A fitted model's guesses (not calculations)

the P6<sub>3</sub>/mmc C(0001)/Ibam SiSe<sub>2</sub>(110) interface was studied in ML-r2SCAN+rVV10 with HSE06 band edges (remark: this method failed a lab check), where its φ<sub>Bn</sub> equals 0.77 eV.

the P6<sub>3</sub>/mmc Ti<sub>2</sub>AlC(0001)/R-3 Y<sub>6</sub>WO<sub>12</sub>(10-11) interface was studied in ML-r2SCAN+rVV10 with HSE06 band edges (remark: this method failed a lab check), where its φ<sub>Bn</sub> equals 0.28 eV.

the Fm-3m Pt(100)/P2<sub>1</sub>/c As<sub>2</sub>Se<sub>3</sub>(010) interface was studied in ML-r2SCAN+rVV10 with HSE06 band edges (remark: this method failed a lab check), where its φ<sub>Bn</sub> equals 1.29 eV.

Within ML-r2SCAN+rVV10 with HSE06 band edges, the Fm-3m Co<sub>2</sub>FeAl(111)/P-3m1 MgO<sub>2</sub>H<sub>2</sub>(0001) interface (remark: this method failed a lab check) is found to have a φ<sub>Bn</sub> of 2.16 eV.

Within ML-r2SCAN+rVV10 with HSE06 band edges, P-62m TaN(10-11) on Fm-3m Rb2O(111) (remark: this method failed a lab check) is found to have a φ<sub>Bn</sub> of 1.79 eV.

the Fm-3m TiC(100)/Amm2 BaTiO<sub>3</sub>(010) interface was studied in ML-r2SCAN+rVV10 with HSE06 band edges (remark: this method failed a lab check), where its φ<sub>Bn</sub> equals 0.24 eV.

Within ML-r2SCAN+rVV10 with HSE06 band edges, the Pm-3m LiTl(110)/R-3 ZnPdF<sub>6</sub>(12-32) interface (remark: this method failed a lab check) is found to have a φ<sub>Bn</sub> of 0.60 eV.

the P6/mmm YGa<sub>2</sub>(10-11)/Pca2<sub>1</sub> CoAsS(120) interface was studied in ML-r2SCAN+rVV10 with HSE06 band edges (remark: this method failed a lab check), where its φ<sub>Bn</sub> equals 0.80 eV.

the Pm-3m TiRu(110)/Ia-3d Y<sub>3</sub>Al<sub>5</sub>O<sub>12</sub>(110) interface was studied in ML-r2SCAN+rVV10 with HSE06 band edges (remark: this method failed a lab check), where its φ<sub>Bn</sub> equals 1.79 eV.

the P6<sub>3</sub>/mmc V<sub>2</sub>AlC(0001)/Ibam Ba<sub>2</sub>ZnBi<sub>2</sub>(010) interface was studied in ML-r2SCAN+rVV10 with HSE06 band edges (remark: this method failed a lab check), where its φ<sub>Bn</sub> equals 0.06 eV.

Within ML-r2SCAN+rVV10 with HSE06 band edges, the Cmcm FeAl<sub>6</sub>(001)/Fm-3m BaF<sub>2</sub>(110) interface, lattice match 2 (remark: this method failed a lab check) is found to have a φ<sub>Bn</sub> of 1.96 eV.

the P6<sub>3</sub>/mmc La(0001)/P-3m1 BaMg<sub>2</sub>As<sub>2</sub>(0001) interface, lattice match 2 was studied in ML-r2SCAN+rVV10 with HSE06 band edges (remark: this method failed a lab check), where its φ<sub>Bn</sub> equals 0.20 eV.